{"formula": "Ti2Zn2Ga4Se7S7", "sg": "P1", "case": "carriers: holes", "xc": "ML-HSE06 with spin-orbit coupling where it matters, averaged at 300 K, over all directions", "HSE06 mean hole effective mass mh* [m0]": 1.5}
{"formula": "Rb2ThI2Cl4", "sg": "I4/mmm", "xc": "ML-r²SCAN+rVV10, without spin-orbit coupling, averaged at 300 K, over all directions", "mean hole effective mass mh* [m0]": 1.8}
{"formula": "WInO₄", "sg": "#14", "xc": "ML-r²SCAN+U", "effective hole mass [m0]": 2.9}
{"formula": "Rb2Ti(OH)6", "sg": "R-3", "xc": "ML-r²SCAN+rVV10", "effective hole mass [m0]": 7}
{"formula": "GaInSi₃Te₃Cl₃", "sg": "#2", "xc": "ML-r²SCAN+rVV10", "effective hole mass [m0]": 0.9}
{"formula": "Ca₂SrAs₂", "sg": "#164", "xc": "ML-r²SCAN+rVV10", "effective hole mass [m0]": 1.1}
{"formula": "H₁₂C₁₇IO₃", "sg": "#24", "xc": "ML-r²SCAN+rVV10", "effective hole mass [m0]": 6}
{"formula": "BiYRbK₂FrCl₁₀", "sg": "#148", "xc": "ML-r²SCAN+rVV10", "effective hole mass [m0]": 10}
{"formula": "Hg₂H₁₂C₆N₁₃Cl", "sg": "#9", "xc": "ML-r2SCAN", "effective hole mass [m0]": 8}
{"formula": "Cs4KPu3O12", "sg": "I4/m", "xc": "ML-r²SCAN+U", "effective hole mass [m0]": 8}
{"formula": "AgIn5Te4Se4", "sg": "P-42m", "xc": "ML-r²SCAN+rVV10", "effective hole mass [m0]": 0.9}
{"formula": "PaCsO₄", "sg": "#14", "xc": "ML-r2SCAN", "effective hole mass [m0]": 2.7}
{"formula": "WSn₃O₆", "sg": "#15", "xc": "ML-r2SCAN", "effective hole mass [m0]": 3.1}
{"formula": "Ni₂SrO₄", "sg": "#11", "xc": "ML-r²SCAN+U", "effective hole mass [m0]": 2.2}
{"formula": "TaSc₃O₇", "sg": "#20", "xc": "ML-r2SCAN", "effective hole mass [m0]": 1.9}
{"formula": "Zn₉Be₂MgSe₁₂", "sg": "#2", "xc": "ML-r²SCAN+rVV10", "effective hole mass [m0]": 0.8}
{"formula": "Sr₂BaIF₅", "sg": "#129", "xc": "ML-r2SCAN", "effective hole mass [m0]": 1.7}
{"formula": "RbTeF₆", "sg": "#166", "xc": "ML-r2SCAN", "effective hole mass [m0]": 11}
{"formula": "Ba2TiBr2F7", "sg": "C2", "xc": "ML-r²SCAN+U+rVV10", "effective hole mass [m0]": 4}
{"formula": "Sr2La2Te5", "sg": "Cmce", "xc": "ML-r²SCAN+rVV10", "effective hole mass [m0]": 0.6}
{"formula": "Mn₃NiO₈", "sg": "#166", "xc": "ML-r²SCAN+U", "effective hole mass [m0]": 4}
{"formula": "WTaCsO₆", "sg": "#74", "xc": "ML-r2SCAN", "effective hole mass [m0]": 2.5}
{"formula": "Mn₃S₃Te₂O₁₆", "sg": "#1", "xc": "ML-r²SCAN+U", "effective hole mass [m0]": 7}
{"formula": "Cu₂ScNp₂YO₁₂", "sg": "#62", "xc": "ML-r2SCAN", "effective hole mass [m0]": 4}
{"formula": "RaZrAs₂O₈", "sg": "#12", "xc": "ML-r2SCAN", "effective hole mass [m0]": 4}
{"formula": "Ge₁₈H₁₆CdN₁₄O₂", "sg": "#2", "xc": "ML-r²SCAN+rVV10", "effective hole mass [m0]": 3.2}
{"formula": "AgY₂NaBa₂S₆", "sg": "#2", "xc": "ML-r²SCAN+rVV10", "effective hole mass [m0]": 1.1}
{"formula": "GaLi₂Na₃Si₂O₈", "sg": "#64", "xc": "ML-r2SCAN", "effective hole mass [m0]": 8}
{"formula": "C₁₄H₁₂CaBr₂O₁₀", "sg": "#2", "xc": "ML-r²SCAN+rVV10", "effective hole mass [m0]": 8}
{"formula": "BaCd₂B₂O₆", "sg": "#2", "xc": "ML-r2SCAN", "effective hole mass [m0]": 3.2}
{"formula": "NaVO₅As", "sg": "#14", "xc": "ML-r²SCAN+U", "effective hole mass [m0]": 9}
{"formula": "C14H34B18CoOS4", "sg": "P1", "xc": "ML-r²SCAN+rVV10", "effective hole mass [m0]": 11}